Rough figures, taken from calculations and perturbed at random

Task: estimate the approximate r2SCAN result for the sulfur–vacancy pair moving on the oxygen sublattice in GeO2 (space group P3121, No. 152) (α-quartz, q = 0) (remark: The program warned of excitonic_instability at the lowest form or on the highest hop, so an electronic state may not be the lowest; At the highest saddle the closed shell isn't the lowest electronic state).
Answer: E_mig along [0 0 1] 3.9 eV

Q: What does approximate HSE06 give for the boron–vacancy pair moving on the silicon sublattice in CSi (space group P63mc, No. 186) (4H, q = -2, unpaired electrons: 3)?
A: The migration energy in the (0 0 1) plane is 3.31 eV.